These calculated values have been blurred a little, so none is exact.

Using approximate r2SCAN, we find that the lowest energy found relative to the nearest-neighbour configuration for defects 5.68 Å apart in charge state -1 for the B-Si pair (BGe–SiGe) in diamond-cubic Ge (Fd-3m) is about 0.0 eV.
With approximate r2SCAN, the lowest energy found relative to the nearest-neighbour configuration for defects 4.34 Å apart in charge state 0 for the Ge-N pair (GeGa–NO) in β-Ga$_2$O$_3$ (C2/m) is about 0.7 eV.
Estimated lowest energy found relative to the nearest-neighbour configuration for defects 4.92 Å apart in charge state -4 for the C-Ca pair (CO–CaHf) in monoclinic HfO$_2$ (approximate r2SCAN): about -1.00 eV.
If you need the lowest energy found relative to the nearest-neighbour configuration for defects 4.71 Å apart in charge state +1 for N on O's site next to a vacancy of O in rutile SnO2 (P42/mnm), approximate r2SCAN gives 0.91 eV.
Result for the Al-Be pair (AlGa–BeGa) in wurtzite GaN, approximate r2SCAN level, lowest energy found relative to the nearest-neighbour configuration for defects 4.5 Å apart in charge state -1: about -0.22 eV.
